Estimates, from a fitted model

Columns: ML-estimated electrical resistivity [μΩ cm]; ML-estimated melting point [K]; ML-estimated bulk modulus B [GPa]
W<sub>0.9</sub>Mo<sub>0.1</sub>: 6.8, 3340, 310
SmV2: 119, 1398, 78
Zr<sub>6</sub>BPt<sub>2</sub>: 122, 1895, 141
Sr<sub>2</sub>Te: 77, 1726, 31.0
Al<sub>4</sub>FeGd<sub>2</sub>Si<sub>2</sub>: 76, 1532, 91
SRh2As2: 125, 1337, 150
Fe3Sn7 [Im-3m]: 95, 1072, 91
Mn<sub>2</sub>Si<sub>12</sub>Mo: 83, 1528, 156
CeTeAl<sub>3</sub>: 72, 1668, 68
GeNi<sub>2</sub>Zn: 22.5, 1333, 155